Output of a DFT surrogate for possibly hypothetical materials

Q: What does ML-r²SCAN give for Cu$_{2}$MnS$_{2}$Se$_{2}$Sn (No. 42)?
A: The unsigned hydrostatic piezo coefficient d$_{h}$ is 0.64 pC/N.

Q: What does ML-r²SCAN give for Na5Y4Si4O16F (I-4)?
A: The unsigned hydrostatic piezo coefficient d$_{h}$ is 0.00 pC/N.

Q: What does ML-r²SCAN give for B$_{2}$Bi$_{5}$O$_{15}$Pr$_{3}$ (No. 217)?
A: The unsigned hydrostatic piezo coefficient d$_{h}$ is 0.22 pC/N.

Q: What does ML-r²SCAN give for MnO$_{32}$Ti$_{3}$Zr$_{12}$ (No. 82)?
A: The unsigned hydrostatic piezo coefficient d$_{h}$ is 0.00 pC/N.

Task: estimate the ML-r2SCAN+U and HSE06 result for FeMg$_{2}$S$_{6}$Sb (No. 146).
Answer: unsigned hydrostatic piezo coefficient d$_{h}$ 1.34 pC/N

Task: estimate the ML-r2SCAN+U and HSE06 result for cobalt(III) phosphate (No. 109).
Answer: unsigned hydrostatic piezo coefficient d$_{h}$ 0.53 pC/N

Task: estimate the ML-r²SCAN result for BaBeO$_{2}$ (No. 33).
Answer: unsigned hydrostatic piezo coefficient d$_{h}$ 1.24 pC/N

Task: estimate the ML-r²SCAN result for CCdFO$_{3}$Rb (No. 188).
Answer: unsigned hydrostatic piezo coefficient d$_{h}$ 0.11 pC/N

Q: What does ML-r2SCAN+rVV10 and r2SCAN give for BaGePdSe$_{4}$ (No. 40)?
A: The unsigned hydrostatic piezo coefficient d$_{h}$ is 1.61 pC/N.

Task: estimate the ML-r2SCAN+rVV10 and r2SCAN result for GeSe$_{2}$Sr (No. 26).
Answer: unsigned hydrostatic piezo coefficient d$_{h}$ 5.29 pC/N

Q: What does ML-r²SCAN give for BiCa$_{2}$O$_{6}$Sc (No. 146)?
A: The unsigned hydrostatic piezo coefficient d$_{h}$ is 4.18 pC/N.

Task: estimate the ML-r2SCAN+rVV10 and r2SCAN result for KLaSe$_{4}$Si (No. 4).
Answer: unsigned hydrostatic piezo coefficient d$_{h}$ 10.31 pC/N

Q: What does ML-r²SCAN give for Ni2Tl2PtS6 (Cc)?
A: The unsigned hydrostatic piezo coefficient d$_{h}$ is 6.37 pC/N.

Task: estimate the ML-r²SCAN result for Sb$_{2}$Te$_{5}$V$_{3}$ (No. 217).
Answer: unsigned hydrostatic piezo coefficient d$_{h}$ 0.03 pC/N

Task: estimate the ML-r²SCAN result for BaGe$_{6}$N$_{8}$ (No. 44).
Answer: unsigned hydrostatic piezo coefficient d$_{h}$ 3.69 pC/N

Task: estimate the ML-r²SCAN result for Au$_{2}$KNa$_{3}$P$_{2}$ (No. 6).
Answer: unsigned hydrostatic piezo coefficient d$_{h}$ 1.47 pC/N

Q: What does ML-r²SCAN give for O$_{4}$RaSiSr (No. 19)?
A: The unsigned hydrostatic piezo coefficient d$_{h}$ is 0.02 pC/N.

Task: estimate the ML-r²SCAN result for Cu$_{2}$GaInS$_{2}$Se$_{2}$ (No. 5).
Answer: unsigned hydrostatic piezo coefficient d$_{h}$ 0.22 pC/N

Q: What does ML-r2SCAN+rVV10 and r2SCAN give for Bi$_{3}$InS$_{6}$ (No. 160)?
A: The unsigned hydrostatic piezo coefficient d$_{h}$ is 11.38 pC/N.

Task: estimate the ML-r²SCAN result for AlB15Se16 (Cm).
Answer: unsigned hydrostatic piezo coefficient d$_{h}$ 2.98 pC/N

Task: estimate the ML-r2SCAN+rVV10 and r2SCAN result for Bi$_{3}$GaS$_{6}$ (No. 160).
Answer: unsigned hydrostatic piezo coefficient d$_{h}$ 10.83 pC/N

Task: estimate the ML-r2SCAN+rVV10 and r2SCAN result for MgCd2S3 (Cc).
Answer: unsigned hydrostatic piezo coefficient d$_{h}$ 0.09 pC/N

Task: estimate the ML-r2SCAN+rVV10 and r2SCAN result for BaSe$_{4}$Y$_{2}$ (No. 122).
Answer: unsigned hydrostatic piezo coefficient d$_{h}$ 0.00 pC/N

Q: What does ML-r²SCAN give for ordered Mg$_{0.5}$Zn$_{0.5}$S (No. 156)?
A: The unsigned hydrostatic piezo coefficient d$_{h}$ is 0.35 pC/N.